Learned estimates of DFT results (not simulated directly)

We ran ML-r2SCAN on a (021)-oriented BeGeSb2S5 surface (#9) and found that its IP is 5.47 eV.

We ran ML-PBEsol on the (11-1) surface plane of potassium zinc sulfide K2Zn3S4 (#13) and found that its IP is 4.82 eV.

When AlAs0.5P0.5/AlAs0.1875P0.8125 on GaAs(110) is calculated with ML-HSE06 + spin-orbit coupling (remark: this method failed a lab check), the E_c(AlAs0.1875P0.8125) - E_c(AlAs0.5P0.5) is -0.11 eV.

When KNbO3/CaHfxSn1−xO3 (x = 0.5), (001) orientation, at the in-plane lattice constant of KTaO3 is calculated with an ML model of a dielectric-dependent hybrid + spin-orbit coupling (remark: this method failed a lab check), the E_v(KNbO3) - E_v(CaHf0.5Sn0.5O3) is 0.70 eV.

We ran ML-HSE06 + spin-orbit coupling on In0.1875Al0.5Ga0.3125P/GaAs0.25P0.75 on In0.375Al0.625As(001) (remark: this method failed a lab check) and found that its E_c(GaAs0.25P0.75) - E_c(In0.1875Al0.5Ga0.3125P) is 0.00 eV.

When the sodium cadmium osmium nitride Na2CdOsN4 (#115) is calculated with ML-r2SCAN, the predicted bandgap is 1.05 eV.

We ran ML-r²SCAN+rVV10 with HSE06 band edges on FeSe2 (101) covered by KCl (110) and found that its E_v(KCl) - E_v(FeSe2) is -2.75 eV.

When InxGa1−xAs (x = 0.375)/Al0.875Ga0.125As0.6875P0.3125, (001) orientation, at the in-plane lattice constant of GaAs is calculated with ML-HSE06 + spin-orbit coupling (remark: this method failed a lab check), the E_v(In0.375Ga0.625As) - E_v(Al0.875Ga0.125As0.6875P0.3125) is 0.75 eV.

When the calcium platinum copper arsenide Ca2Pt4CuAs3 (#115) is calculated with ML-r2SCAN, the unscreened plasma frequency is 4.05 eV.

We ran ML-r2SCAN on the holmium tantalum nitride HoTaN2 (#194) and found that its unscreened plasma frequency is 1.07 eV.

We ran ML-r2SCAN on Gd3In3Ga4Si8Pt12 (#1) and found that its unscreened plasma frequency is 2.77 eV.

We ran ML-r²SCAN+rVV10 on a bilayer of CrO3 (remark: this method failed a lab check) and found that its interlayer separation energy is 0.283 J/m^2.

When Sr10Zr3ScSe4N9 (#160) is calculated with ML-r2SCAN, the effective mass of holes is 1.07 m_e.

We ran ML-r²SCAN+rVV10 on the zinc platinum antimonide ZnPt2Sb2 (#2) and found that its heat of formation is -0.41 eV per atom.

When Pb4SiS6 (#9) is calculated with ML-r²SCAN+rVV10, the heat of formation is -0.66 eV per atom.

When AlSi3Te2AsO16 (#33) is calculated with ML-r2SCAN, the r2SCAN-calculated ε_inf is 2.95.